Formula	Theory	Electron barrier [eV]
interface between Pd(001) and Hf-terminated orthorhombic perovskite-type SrHfO$_3$(101)	ML-r2SCAN+rVV10 with HSE06 band edges	3.2
Sb(0001) on SrHfO3(001) (orthorhombic perovskite structure)	ML-r2SCAN+rVV10 with HSE06 band edges	2.6